| Crystal | Method | Remark | Electron barrier height [eV] |
|---|---|---|---|
| amorphous La0.8Zn0.2Te1.4 on monolayer WS2 | ML-r2SCAN with hybrid band edges | a learned potential made the glass; this method failed a lab check | 1.64 |
| Ge<sub>7</sub>Sn with a Sr<sub>0.8</sub>Al<sub>0.2</sub>O<sub>1.1</sub> overlayer | ML-r2SCAN with hybrid band edges | a learned potential made the glass; this method failed a lab check | 2.53 |
| Si<sub>3</sub>Ge with a BaZrO<sub>3</sub> overlayer | ML-r2SCAN with hybrid band edges | a learned potential made the glass; this method failed a lab check | 1.71 |
| 1L WSe<sub>2</sub> with a Ca<sub>2</sub>Ga<sub>2</sub>O<sub>5</sub> overlayer | ML-r2SCAN with hybrid band edges | a learned potential made the glass; this method failed a lab check | 1.54 |
| InAs with a BNbO<sub>4</sub> overlayer | ML-r2SCAN with hybrid band edges | a learned potential made the glass; this method failed a lab check | 2.36 |
| amorphous Sc2Sn2O7 on GaN | ML-r2SCAN with hybrid band edges | a learned potential made the glass; this method failed a lab check | -0.01 |
| GaN with a Ti<sub>0.8</sub>Mg<sub>0.2</sub>O<sub>1.54</sub>N<sub>0.17</sub> overlayer | ML-r2SCAN with hybrid band edges | a learned potential made the glass; this method failed a lab check | 0.54 |
| 1L MoS<sub>2</sub> with a Sc<sub>0.6</sub>La<sub>0.4</sub>O<sub>1.5</sub> overlayer | ML-r2SCAN with hybrid band edges | a learned potential made the glass; this method failed a lab check | 3.51 |
| SiGe<sub>3</sub> with a Ga<sub>0.9</sub>Sr<sub>0.1</sub>O<sub>1.45</sub> overlayer | ML-r2SCAN with hybrid band edges | a learned potential made the glass; this method failed a lab check | 0.22 |
| 1L WSe<sub>2</sub> with a Sc<sub>0.9</sub>Co<sub>0.1</sub>O<sub>1.5</sub> overlayer | ML-r2SCAN with hybrid band edges | a learned potential made the glass; this method failed a lab check | 1.77 |
| amorphous Al0.8Nb0.2O1.7 on InGaAs2 | ML-r2SCAN with hybrid band edges | a learned potential made the glass; this method failed a lab check | 2.45 |
| GaN with a Ge<sub>0.9</sub>Al<sub>0.1</sub>O<sub>1.95</sub> overlayer | ML-r2SCAN with hybrid band edges | a learned potential made the glass; this method failed a lab check | 1.10 |
| Si with an AlScO<sub>3</sub> overlayer | ML-r2SCAN with hybrid band edges | a learned potential made the glass; this method failed a lab check | 1.68 |
| InGaAs<sub>2</sub> with a Dy<sub>0.8</sub>Zr<sub>0.2</sub>O<sub>1.37</sub>N<sub>0.15</sub> overlayer | ML-r2SCAN with hybrid band edges | a learned potential made the glass; this method failed a lab check; 4f levels left out | 2.48 |
| Si with a Ta<sub>0.7</sub>Y<sub>0.3</sub>O<sub>2.2</sub> overlayer | ML-r2SCAN with hybrid band edges | a learned potential made the glass; this method failed a lab check | 0.90 |
| 1L MoSe<sub>2</sub> with an Y<sub>0.7</sub>Hf<sub>0.3</sub>O<sub>1.65</sub> overlayer | ML-r2SCAN with hybrid band edges | a learned potential made the glass; this method failed a lab check | 2.89 |